Formula, Space group, Method, Result
Ag4Zn2F9, C2/c, ML-r2SCAN meta-GGA, plasma energy 0.55 eV
Mg2Pt3Zn6, C2/m, ML-r2SCAN meta-GGA, plasma energy 5.60 eV
HfSi, Pnma, "ML-r²SCAN, from the Fermi surface", mean intraband plasma frequency 2.92 eV
Li3Ni7P4, C2/m, ML-r2SCAN meta-GGA, plasma energy 3.02 eV
Sr3Sc4Bi4Te13, C2/m, ML-r²SCAN+rVV10, plasma energy 1.87 eV
Al2Ca10NiSi3Zn6, R3m, ML-r2SCAN meta-GGA, plasma energy 2.20 eV
Al5Fe8MnRh5Ti3, R3m, ML-r2SCAN meta-GGA, plasma energy 2.02 eV
V6IrGe, Pm-3, ML-r2SCAN meta-GGA, plasma energy 2.94 eV